A fitted model's guesses (not first-principles results):

formula; space group; functional; remark; result
amorphous Te30Hf3.3O66.7; -; ML-r²SCAN+rVV10; a learned potential made the glass; density 5.8 g/cm³
YbAuCd; Pnma; ML-DFT-r2SCAN; -; plasma frequency 3.6 eV